However they are worded, all statements below give machine-learned estimates of the named method's results, not calculations or measurements. Some random noise has been added.

ML-HSE06 predicts the complex binding energy (positive means attraction) for neutral defects for Ag on Si's site next to interstitial C in diamond cubic Si (Fd-3m) to be 1.9 eV.
[ML-r2SCAN+rVV10] The relaxed work of separation for gallium(010) on cobalt monosilicide (001) with F at 11.5 atoms per nm² trapped beneath the film (remark: this method has passed no lab check, and failed one on pairs that react) is 1.33 J/m².
When a C dopant on a Se site complexed with a Ge dopant on a Zn site (CSe–GeZn) in ZnSe is treated with ML-HSE06, the binding energy (positive if they attract) (between neutral defects) is 3.8 eV.
Based on ML-HSE06, the binding energy (positive if they attract) (between neutral defects) for the Sr-Sr pair (Sr_Ge–Sr_Ge) in tetragonal germanium dioxide is estimated at about 1.17 eV.
Turning to the cobalt(0001)-on-dimolybdenum carbide (101) interface carrying 0.22 ML of F (remark: not checked against measurements), the ML-r2SCAN relaxed work of adhesion amounts to about 2.1 J/m².
Within ML-r2SCAN, the film-substrate work of separation (including relaxation, with the impurity remaining on the surface where it is more stable) for a layer of bismuth(0001) on a substrate of platinum silicide (111) with 5.3e14 atoms/cm² of Cl sandwiched between them (remark: not checked against measurements) comes to about 0.2 J/m².
Result for a single N atom replacing Si at the interface of La<sub>5</sub>Si<sub>3</sub> (relaxed from COD 1531377) on SiGe(100) (remark: an idealized interface), ML-r2SCAN level, segregation energy (energy change on moving the dopant from inside the semiconductor to its most stable interface site): about -3.7 eV.
For Zr<sub>La</sub>–Nb<sub>La</sub> in rhombohedral LaAlO<sub>3</sub> (R-3c, No. 167), ML-HSE06 gives the binding energy (positive if they attract) (between neutral defects) as 0.8 eV.
The predicted energy of segregation (dopant at the optimal interface site minus dopant in the semiconductor) for the W_i defect at an interface site in the IrGe/silicon(111) stack (remark: an idealized interface), using ML-r2SCAN, is about -2.2 eV.
The ML-HSE06 number for the pair binding energy for neutral defects (positive means attraction) of the Mn_Ge-Ag_i associate in zinc-blende Si0.5Ge0.5 (F-43m, atomically ordered alloy) is 2.12 eV.
The predicted association energy (neutral pair from neutral constituents, isolated defects minus complex) for an Agᵢ-Tiᵢ pair in 2H-AlN, using ML-HSE06, is 1.5 eV.
ML-r2SCAN segregation energy (minimum dopant energy over interface sites minus its energy within the semiconductor) for interstitial O at the junction of niobium trialuminide and silicon(100) (remark: an idealized interface): -0.4 eV.
